Estimated by a model fitted to DFT

{"formula": "diamond-cubic Ge", "sg": "Fd-3m", "case": "interstitial Be next to interstitial H", "xc": "ML-estimated HSE06 hybrid DFT", "binding energy for Fermi level at the conduction band minimum (> 0 is attractive) [eV]": 1.14}
{"formula": "rhombohedral LaAlO3", "case": "nearest-neighbor Mn_i–S_O pair", "xc": "surrogate HSE06 hybrid DFT", "binding energy for neutral defects (> 0 is attractive) [eV]": 0.27}
{"formula": "Cu2O", "sg": "Pn-3m", "case": "nearest-neighbor Y_Cu–Cl_O pair", "xc": "surrogate HSE06 hybrid DFT", "binding energy for (Cl_O–Y_Cu)[+1] formed from Cl_O[-1] + Y_Cu[+2] (> 0 is attractive) [eV]": 1.28}
{"formula": "wurtzite GaN", "sg": "P63mc", "case": "nearest-neighbor Mn_i–Al_Ga pair", "xc": "ML-estimated HSE06 hybrid DFT", "binding energy for Fermi level in the middle of the gap (> 0 is attractive) [eV]": 0.05}
{"formula": "ZnTe", "sg": "F-43m", "case": "N_i migration, zinc-blende, +1 charge state", "xc": "surrogate HSE06 hybrid DFT", "migration barrier [eV]": 0.93}
{"formula": "beta-Si3N4", "case": "nearest-neighbor O_i–Ca_Si pair", "xc": "ML-HSE06 hybrid DFT", "binding energy for (Ca_Si–O_i)[+2] formed from Ca_Si[+1] + O_i[+1] (> 0 is attractive) [eV]": 1.67}
{"formula": "SiC", "sg": "P63mc", "case": "Zn_i migration, 4H, +1 charge state", "xc": "surrogate r2SCAN meta-GGA", "migration barrier [eV]": 1.13}
{"formula": "monoclinic HfO2", "sg": "P21/c", "case": "nearest-neighbor Sn_Hf–C_Hf pair", "xc": "ML-estimated HSE06 hybrid DFT", "remark": "shallow levels aren't counted", "(+1/0) level relative to the valence band maximum [eV]": 0.84}
{"formula": "SrTiO3", "sg": "I4/mcm", "case": "Cu migration by the interstitial mechanism, tetragonal, charge +3", "xc": "ML-r2SCAN meta-GGA", "migration barrier [eV]": 1.52}
{"formula": "wurtzite ZnO", "sg": "P63mc", "case": "Cu on Zn's site next to interstitial Cr", "xc": "ML-predicted HSE06 hybrid DFT", "binding energy for Fermi level at the conduction band minimum (> 0 is attractive) [eV]": 1.14}
{"formula": "theta-Al2O3", "case": "nearest-neighbor Zn_Al–C_O pair", "xc": "ML-HSE06 hybrid DFT", "binding energy for Fermi level in the middle of the gap (> 0 is attractive) [eV]": 0.15}
{"formula": "CdTe", "sg": "F-43m", "case": "N migration by the interstitial mechanism, zinc-blende, charge 0", "xc": "ML-estimated r2SCAN meta-GGA", "migration barrier [eV]": 0.84}